Surrogate-model predictions

4H-SiC (P63mc), B on C's site next to interstitial Co
functional: estimated DFT-HSE06
remark: shallow levels aren't counted
charge-state transition level (0/+) referenced to the VBM: 1.39 eV

beta-silicon nitride (No. 176), H_i-N_Si complex
functional: surrogate DFT-HSE06
remark: shallow levels aren't counted
charge-state transition level (+/2+) referenced to the VBM: 0.09 eV

hafnium silicate (HfSiO4) (No. 141), H_i-Fe_Hf complex
functional: ML-predicted DFT-HSE06
remark: shallow levels aren't counted
charge-state transition level (-/0) referenced to the VBM: 3.39 eV

β-Ga2O3 (C2/m), Na on Ga's site next to Zr on Ga's site
functional: ML-predicted DFT-HSE06
remark: shallow levels aren't counted
charge-state transition level (+/2+) referenced to the VBM: 0.29 eV

zinc-blende Si0.5Ge0.5 (No. 216), C_i-Ta_Si complex, an ordered alloy
functional: ML-estimated DFT-HSE06
remark: shallow levels aren't counted
charge-state transition level (-/0) referenced to the VBM: 0.55 eV

2H-aluminum nitride, N_i-C_N complex
functional: surrogate DFT-HSE06
remark: shallow levels aren't counted
charge-state transition level (3+/4+) referenced to the VBM: 0.18 eV

o-hafnium oxide (No. 29), Co_i-Co_i complex
functional: ML-DFT-HSE06
remark: shallow levels aren't counted
charge-state transition level (0/+) referenced to the VBM: 4.38 eV

rutile GeO2 (P42/mnm), Ge on O's site next to Sc on Ge's site
functional: ML-estimated DFT-HSE06
remark: shallow levels aren't counted
charge-state transition level (3+/5+) referenced to the VBM: 1.47 eV

cubic diamond (carbon), Be_C-Be_C complex
functional: ML-predicted DFT-HSE06
remark: shallow levels aren't counted
charge-state transition level (3-/2-) referenced to the VBM: 4.95 eV

diamond cubic silicon (No. 227), Li_i-Cl_i complex
functional: ML-DFT-HSE06
remark: shallow levels aren't counted
charge-state transition level (0/+) referenced to the VBM: 0.82 eV

corundum (alumina), Sc_Al-In_Al complex
functional: estimated DFT-HSE06
remark: shallow levels aren't counted
charge-state transition level (0/+) referenced to the VBM: 0.34 eV

HfZrO4 (Pc), Na on Zr's site next to Y on Hf's site, an ordered alloy
functional: ML-estimated DFT-HSE06
remark: shallow levels aren't counted
charge-state transition level (2-/-) referenced to the VBM: 1.26 eV